Estimates for ideal, clean interfaces

Formula & Method & Remark & Work of separation [J/m²] \\
\hline
I4/mmm Gd2BiO2(001) on Pm-3m KZnF3(110) & ML-estimated r2SCAN+rVV10 & this method failed a lab check: work of separation & 2.07 \\
Ga(010)/TiN(110) & ML-estimated r2SCAN+rVV10 & this method has passed no lab check, and failed one on pairs that react & 2.27 \\
P4/mmm CoPt(101) on top of I4/mcm Mo$_{2}$B(101) & ML-estimated r2SCAN+rVV10 & - & 4.11 \\
Cmcm NbB(111) on P21/c MoO2(100) & ML-estimated r2SCAN+rVV10 & - & 2.64 \\
P6$_{3}$/mmc AuSn(0001) on top of P4$_{2}$/mnm IrO$_{2}$(110) & ML-estimated r2SCAN+rVV10 & - & 1.88 \\
I4/mmm NbPd$_{3}$(001) on top of Fm-3m Fe$_{3}$Al(100) & ML-estimated r2SCAN+rVV10 & - & 5.33 \\
Fm-3m NdTe(100) on top of Pm-3m YMg(110) & ML-estimated r2SCAN+rVV10 & - & 1.21 \\
P6$_{3}$mc InN(0001)B on top of Fm-3m HfO$_{2}$(111) & ML-estimated r2SCAN+rVV10 & - & 2.5 \\
Fd-3m LaNi$_{2}$(111) on top of Fm-3m Li$_{3}$Sb(111) & ML-estimated r2SCAN+rVV10 & this method failed a lab check: work of separation & 1.17 \\
I4/mmm MoSi$_{2}$(101) on top of P6$_{3}$/mmc Tl(10-11) & ML-estimated r2SCAN+rVV10 & - & 1.4 \\
Fm-3m Be$_{2}$C(111) on top of Fd-3m Ge(111) & ML-estimated r2SCAN+rVV10 & - & 0.95 \\
P4$_{2}$/mnm TiO$_{2}$(100) on top of P4/nmm LaOBr(001) & ML-estimated r2SCAN+rVV10 & - & 0.22 \\
P-3m1 BaMg$_{2}$Sb$_{2}$(10-11) on top of I4$_{1}$/amd LuVO$_{4}$(100) & ML-estimated r2SCAN+rVV10 & - & 0.59 \\
Fm-3m Co(110) on Pm-3n Cr3Si(110) & ML-estimated r2SCAN+rVV10 & - & 6.02 \\
C2 Ni5Ge3(100) on Fm-3m Mg2Sn(110) & ML-estimated r2SCAN+rVV10 & this method failed a lab check: work of separation & 2.18 \\
Pm-3m HoTl(111) on top of I4/mmm In(101) & ML-estimated r2SCAN+rVV10 & - & 1.78 \\